# ML estimates for real and hypothetical materials

When BaAg2Te2 [Pmm2] is calculated with ML-r2SCAN+rVV10, the predicted band gap Eg is 1.16 eV. When V2As [P4/nmm] is calculated with ML-r²SCAN, the predicted band gap Eg is 0.00 eV. When BaCaCu6O8 [Pmm2] is calculated with ML-r2SCAN+U, the predicted band gap Eg is 1.01 eV. When Ra4BiBr4 [C2/m] is calculated with ML-r2SCAN+rVV10, the predicted band gap Eg is 0.00 eV. We ran ML-r²SCAN on Tl2LiRuF6 [Fm-3m] and found that its predicted band gap Eg is 0.62 eV. We ran ML-r2SCAN+rVV10 on RbMgBr3 [P63/mmc] and found that its predicted band gap Eg is 4.69 eV. We ran ML-r²SCAN on Ba2Mg4NpSn3 [P-4m2] and found that its predicted band gap Eg is 0.00 eV. When Sr12PdSn5O24 [P-1] is calculated with ML-r²SCAN, the predicted band gap Eg is 2.24 eV. When PrAgO2 [R-3m] is calculated with ML-r2SCAN+rVV10 (remark: 4f levels left out), the predicted band gap Eg is 2.97 eV. When MnTiSe4 [C2/m] is calculated with ML-r²SCAN, the predicted band gap Eg is 0.00 eV. When SrHg2O3 [Immm] is calculated with ML-r²SCAN, the predicted band gap Eg is 0.00 eV. We ran ML-GGA-PBEsol on ScRhSn [Pnma] and found that its predicted band gap Eg is 0.00 eV.